These calculated values have been blurred a little, so none is exact

| crystal | case | method | neutral-state association energy [eV] |
|---|---|---|---|
| wurtzite AlN | nearest-neighbour pair of a single H interstitial and Be substituting for Al | approximate HSE06 | 4.97 |